Estimates for ideal, clean interfaces

ML-r²SCAN+rVV10 predicts that the gold(111)/C-terminated ditungsten carbide (110) interface (remark: this method has passed no lab check, and failed one on pairs that react) has an interface separation energy of 2.29 J m-2.
ML-r²SCAN+rVV10 predicts that Pcca BiGaO3(001) on Cmcm NaAlF4(010) has a work of separation per unit area of 0.44 J m-2.